orthorhombic NdErAg2Se4 in Cmm2, substitutional zirconium impurity at the neodymium site / ML-HSE06 (remark: further charges may be stable; 4f levels left out) / (0/+) thermodynamic transition level above the valence band edge: 1.21 eV
Si(111) covered by ZrW2, with In segregated at the interface / ML-r²SCAN with HSE06 band edges (remark: this method failed a lab check) / barrier height Φ_Bn: 0.38 eV
(20-1) monoclinic V3Te4Se2 surface in C2/m / ML-r²SCAN+rVV10 / E_vac − E_F: 5.06 eV
film of MgO(100) on PtCoO2(0001) / ML-r²SCAN+rVV10 (remark: this method failed a lab check) / ideal work of separation: 2.30 J/m2
RbAlF4(001)/CuInSe2(110) / ML-r²SCAN+rVV10 with HSE06 band edges / valence band offset (RbAlF4 relative to CuInSe2): -2.51 eV
a-Dy2O3 gate dielectric on ML MoTe2 / ML-r²SCAN with hybrid band edges (remark: a learned potential made the glass; this method failed a lab check; 4f levels left out) / conduction band offset (CBO, Dy2O3 relative to MoTe2): 2.65 eV
stack with a mixed oxide of gallium (75%) and lanthanum (25%) between amorphous SiO2 and amorphous HfO2 / ML-r2SCAN (remark: a learned potential made the glass; this method failed a lab check; the HfO2 is largely crystalline) / threshold-voltage change (ΔV_TH): -0.154 V
film of InP(100) on Ge(100) / ML-r²SCAN+rVV10 (remark: this method failed a lab check) / ideal work of separation: 1.90 J/m2
(001) monoclinic Pd3ZnB2 surface in C2/m / ML-r2SCAN / ΔE_CH3* (r2SCAN): 0.42 eV
(111) tetragonal Hf2Zr3Sn6Au5 surface in P42/mnm / ML-r²SCAN+rVV10 / E_vac − E_F: 4.36 eV
monolayer HfS2 on Re(0001) / ML-r²SCAN+rVV10 / unrelaxed work of separation W_sep: 1.43 J/m2
rhombohedral Ba4Pt2Se in R-3m / ML-HSE06 / predicted bandgap energy: 0.00 eV
NbZn3 on AlAs(001) / ML-r²SCAN with HSE06 band edges (remark: this method failed a lab check) / barrier height Φ_Bn: 0.90 eV
NiSi(001) contact on PrCuS2(011) / ML-r²SCAN+rVV10 with HSE06 band edges (remark: this method failed a lab check; 4f levels left out) / barrier height Φ_Bn: 0.84 eV
BaAl2O4(0001)/MgMoN2(0001) / ML-r²SCAN+rVV10 with HSE06 band edges / valence band offset (BaAl2O4 relative to MgMoN2): -4.85 eV
LiSrCuO2 in C2/c / ML-r²SCAN+U / predicted bandgap energy: 2.59 eV
Rb2LaPuSe4 in P2/m, Rb vacancy / ML-r²SCAN+rVV10 with HSE06 band edges (remark: further charges may be stable) / (-/0) thermodynamic transition level above the valence band edge: 0.32 eV
tetragonal ErCa2O4Br in P4/mmm / ML-r2SCAN (remark: without LO-TO splitting) / highest optical phonon frequency at Γ: 711 cm-1
CaGaBO4 in Pnma, (010) surface / ML-r2SCAN / valence band maximum below the vacuum level: 5.31 eV
tetragonal BaTiZnGaGe5 in P-42m / ML-r2SCAN / ħω_p: 3.76 eV
rhombohedral BaTa3GaO6 in R-3m / ML-r2SCAN / predicted bandgap energy: 0.00 eV
NdSeF in P4/nmm / ML-r2SCAN (remark: without LO-TO splitting) / highest optical phonon frequency at Γ: 306 cm-1
O0.71Ge0.2Si0.09 glass / ML-r²SCAN+D3 (remark: a learned potential made the glass) / predicted bandgap without tail states: 4.23 eV
KGdS2 in R-3m, (10-17) surface / ML-r²SCAN+rVV10 / surface energy per unit area: 0.62 J/m2